Estimates, from a fitted model

# ML-estimated forbidden gap [eV]; ML-estimated enthalpy of formation [eV/atom]; ML-estimated static dielectric constant ε_s; ML-estimated highest zone-centre phonon frequency [meV]; ML-estimated Debye temperature θ_D [K]
GaN₀.₉₅Ge₀.₀₅: 2.88, -0.68, 10.2, 86.6, 610
ZrCoI₆: 1.74, -0.80, 7.8, 27.9, 120
ZnS₀.₂Te₀.₈: 2.22, -0.68, 10.2, 37.2, 240
MnVH₂O₅: 2.05, -1.84, 9.2, 309, 420
LiGa₀.₃₄In₀.₆₆Te₂: 1.77, -0.70, 9.5, 42.8, 180
MgZr₂N₂O₂: 3.09, -2.61, 18.4, 86.3, 570
TbMoO₄Br: 2.79, -2.60, 10.4, 108, 280
Ge0.0396Cd0.98Sn0.9504Cu2.05Se4: 0.95, -0.44, 12.7, 29.7, 220
Mg0.9Mn0.1O: 5.26, -2.99, 10.8, 67.1, 850
Ga2Ge0.9Sn0.1EuSe6: 2.05, -0.99, 12.3, 37.4, 210
Cs₂SbS₀.₃₅Se₁.₆₅I₃: 1.72, -0.92, 9.3, 35.3, 110
CsDySe2: 2.99, -1.98, 11.1, 22.2, 200
NaInSe₀.₁₄S₁.₈₆: 2.85, -1.07, 15.4, 37.4, 290
Cu₁.₈₈Au₀.₁₂HgI₄: 1.83, -0.35, 8.6, 21.1, 120
La₃TaO₇: 4.29, -3.68, 27.3, 100, 400
SmDyS3: 2.19, -2.34, 19.8, 41.1, 280
Mg₃.₅Ta₂Cd₀.₅O₉: 4.79, -3.03, 13.6, 103, 490
BaSc₂Se₄: 1.74, -2.07, 16.8, 34.1, 260
Be₃V₃Zn₆Ga₂N₁₃: 2.45, -0.67, 13.2, 112, 580
H₆C₂₀Se₂N₂F₁₂: 2.85, -0.51, 3.73, 359, 210
Cu₆NS₅Cl: 1.64, -0.19, 10.4, 95.9, 270
Sr₂MgAs₂: 1.57, -1.19, 13.7, 32.9, 270
Li₆Tm₄Hf₃O₁₅: 5.33, -3.34, 18.5, 92.9, 430
Cu₂HgSnS₃.₂Se₀.₈: 0.86, -0.37, 15.3, 43.1, 230
Dy₄Mn(SO)₄: 2.03, -2.88, 15.5, 68.8, 320
Rb2AgBiI6 (Fm-3m): 1.74, -0.91, 13.4, 18.5, 120
TlNdO₂: 2.63, -2.49, 29.9, 52.8, 240
Ba₃CoS₄Cl (Pnma): 2.00, -1.98, 11.5, 48.4, 240
As₂Se₄S: 1.82, -0.10, 11.4, 46.2, 160
Li1.25Rb0.75BaGeTe4 (I-42m): 1.33, -1.01, 10.9, 39.0, 150
LiNi₃SiTe₄: 0.75, -0.41, 15.3, 59.8, 200
Cs₂ZnGeTe₄: 1.31, -0.74, 8.9, 30.2, 130